These calculated values have been blurred a little, so none is exact.

For reference, the approximate HSE06 E(+/0) - E_VBM for the F–Mn complex (Fᵢ–Mn(Ga)) in wurtzite GaN (P6₃mc) (remark: Mn_Ga–F_i can rearrange into a lower defect) is 0.8 eV.
For the association energy (energy released on pairing) for neutral defects of Si on Ge's site next to interstitial H in rutile GeO2 (P42/mnm), approximate HSE06 yields 0.3 eV.
The approximate r2SCAN data give the association energy (energy released on pairing) for (Ca(Al)–Ge(Al))⁰ from Ca(Al)⁻ + Ge(Al)⁺ for the Ge–Ca complex (Ge(Al)–Ca(Al)) in sapphire (Al₂O₃) as 0.71 eV.
Q: What is the approximate HSE06 E(2+/0) - E_VBM for the N–N complex (Nᵢ–Nᵢ) in monoclinic HfO₂ (P2₁/c)? A: 2.28 eV.
Within the approximate r2SCAN approximation, the 3D migration energy Em (upper bound) for Ge migration by the interstitial mechanism in SnO (P4/nmm, tetragonal, charge +2) takes the value 1.13 eV.
Checked the approximate HSE06 + spin-orbit coupling valence band offset of InP₀.₆₈₇₅Sb₀.₃₁₂₅ with respect to CdSe for an InSb₀.₃₁₂₅P₀.₆₈₇₅/CdSe heterostructure, pseudomorphic on GaSb(110) and got 1.03 eV.
The conduction band offset of Ba₂TiO₄ with respect to GaSb obtained with approximate r²SCAN+rVV10 with HSE06 band edges for a Ba₂TiO₄(10-1)/GaSb(110) stack is about 1.3 eV.
Approximate r²SCAN with HSE06 band edges predicts the hole barrier height for ScGa on GaAs(110) (remark: this method failed its lab check) to be 1.00 eV.
This section concerns the S-for-As or S-for-P substitution at the heterointerface of In₀.₅Ga₀.₅P on (001)-oriented GaAs (areal density 1.56 × 10¹⁴ cm⁻²), whose E_seg (relative to bulk GaAs) in approximate r2SCAN is about -0.15 eV.
The approximate r2SCAN functional places the E(2+/0) - E_VBM for the H–H complex (Hᵢ–Hᵢ) in BN (F-43m) at 1.92 eV.
System: the P–F complex (P(Si)–F(O)) in sinoite (Si₂N₂O); functional: approximate r2SCAN; lowest total energy found for defects 4.0 Å apart minus that of the nearest pair in the +2 charge state: -0.50 eV.
With the approximate r2SCAN functional, the highest saddle-point energy for solute jumps for V(P)-mediated As(P) diffusion in zinc-blende InP (charge state -1) works out to 2.13 eV.
Here the average segregation energy per defect for the Ru (10-11) GB in a 2× supercell with C at both interstitial site 3 and the large-volume substitutional site is given by approximate r²SCAN (Ansatz, on a learned potential's structure, mesh ang: 32) as about 0.3 eV.
The approximate r2SCAN data give the energy of segregation from the silicon interior to the interface for interstitial lithium at the interface of Si₀.₇₅Ge₀.₂₅ grown on (001)-oriented silicon (areal density 0.84 × 10¹⁴ cm⁻²) (remark: the alloy is an ordered stand-in) as -0.08 eV.
The approximate HSE06 number for the E_rel (Ga site, GaAs interior, main interface site = 0) of the Fe-for-Ga or Fe-for-In substitution at the heterointerface of In₀.₂₅Ga₀.₇₅As on (001)-oriented GaAs (areal density 1.56 × 10¹⁴ cm⁻²) is 0.11 eV.
In the approximate r²SCAN+rVV10 with HSE06 band edges description of the 2D heterostructure CH/SnS, the conduction band offset of CH with respect to SnS is 2.00 eV.
